{"formula": "monoclinic HfSe3(001)/tetragonal HfO2(100) interface, lattice match 3", "xc": "ML-r²SCAN+rVV10 with HSE06 band edges", "valence offset (film less substrate) [eV]": 0.89}